Neural-network predictions.

Sr3Ca12Ag2Ge4 [P1] by ML-DFT (r2SCAN) => σ_abs/V for a small spherical nanoparticle in water at λ = 700–1350 nm 7.44 μm²/μm³
Cu4 La5 Zn1 [P4/mmm, #123] by ML-DFT (r2SCAN) => σ_abs/V for a small spherical nanoparticle in water at λ = 700–1350 nm 7.09 μm²/μm³